Pnma NdBO3(011) on Fd-3m Si(100)
functional: ML-r²SCAN+rVV10 with HSE06 band edges
remark: 4f levels left out
valence offset (film less substrate): -3.24 eV

Sm3As5F12 in P63mc
functional: ML-GW (G₀W₀@HSE06)
remark: 4f levels left out
estimated band gap: 3.04 eV

AgMg2InTe4 in No. 121, substitutional Zn on the In site (ZnIn)
functional: ML-r²SCAN+rVV10 with HSE06 band edges
remark: further charges may be stable
transition level above valence band (0/-1): 0.20 eV

YV2BiO8 in No. 13, Y vacancy (Vac_{Y}) diffusion, ion charge: 3, path: the easiest
functional: ML-HSE06 on a learned potential's paths
migration barrier: 2.59 eV

Ti(0001) contact to monolayer MoSe2
functional: ML-r²SCAN+rVV10 with HSE06 band edges
remark: this method failed a lab check
electron barrier: 0.78 eV

Gd2InTe9Rh5 in C2/m
functional: ML-r²SCAN+rVV10
shear modulus: 30.6 GPa

Mg2La/In2AsP(001) interface
functional: ML-r²SCAN with HSE06 band edges
remark: this method failed a lab check
electron barrier: -0.36 eV

As2B in Cm
functional: ML-r²SCAN+rVV10
bulk modulus: 62 GPa

melt-quenched amorphous As39Se61 (at.%)
functional: ML-r²SCAN+D3
remark: a learned potential made the glass
estimated gap without tail states: 1.69 eV

Sc3C2 in R-3m, (0001) surface
functional: ML-RPBE
adsorption energy of S by RPBE: -3.05 eV

TlIn7Te8Se4 in No. 1
functional: ML-vdW-DF-cx
estimated band gap: 0.46 eV

Ti2PH(130) slab in No. 63
functional: ML-r2SCAN
adsorption energy of OH by r2SCAN: -1.73 eV